Values estimated by a neural network (not simulated directly)

[ML-r²SCAN+rVV10] a-Ba₀.₄₇Al₀.₃₃Ta₀.₂O₁.₄₆₅ (remark: a learned potential made the glass): Young's modulus = 57 GPa
[ML-r²SCAN+rVV10] cubic CaF₂(111)/cubic SrTiO₃(100) (remark: this method failed a lab check): work of separation = 0.80 J/m²
[ML-r²SCAN] HfCoBC (No. 129): plasma frequency = 3.25 eV
[ML-RPBE] Ti2AsN (R3m), (0001) surface: adsorption energy of O by RPBE = -1.92 eV
[ML-r²SCAN with HSE06 band edges] La2LuAlSi2O10 (P-1), Zr on Al's site, in the growth that favours it most (remark: further charges may be stable): formation energy with Fermi level in mid gap = 0.05 eV
[ML-r²SCAN+rVV10 with HSE06 band edges] NbN(100)/1L-PtS₂ junction (remark: this method failed a lab check): electron barrier = 0.89 eV
[ML-r²SCAN+rVV10] RuAl(110)/1L-Bi₂Te₃ junction: unrelaxed work of separation = 2.33 J/m²
[ML-r²SCAN on a learned potential's paths] Nb₁₂Al₄FeC₇ (No. 115), interstitial aluminum (Alᵢ) diffusion, path: the easiest: migration barrier = 0.51 eV
[ML-r²SCAN] AuIr/ZrO₂ stack (remark: a learned potential made the glass; this method failed a lab check): effective work function = 4.80 eV
[ML-r²SCAN] Ti2AlB (P63/mmc), neutral B vacancy, B-rich: defect formation energy = 2.43 eV
[ML-r²SCAN+rVV10] Ba₆Ge₂P₉Au (No. 14): hole mass = 1.11 m_e
[ML-r²SCAN] β-Ga₂O₃(2̄01)/NbGe₂ interface: interface energy = 1.25 J/m²